Rough figures, taken from calculations and perturbed at random

{"formula": "rock-salt titanium mononitride", "sg": "Fm-3m, No. 225", "case": "vacancy-assisted diffusion of substitutional fluorine on nitrogen sites", "xc": "approximate r2SCAN", "energy barrier for three-dimensional migration [eV]": 2.71}
{"formula": "ordered zinc-blende Si0.5Ge0.5", "sg": "F-43m, No. 216", "case": "interstitial beryllium diffusion, q=+2", "xc": "approximate r2SCAN", "energy barrier for three-dimensional migration [eV]": 0.66}